# Surrogate-model predictions for materials that may not exist (not first-principles results)

With ML-DFT (r2SCAN), we obtain for AgBC2O4F2 in P-1 a bulk modulus K of 18 GPa.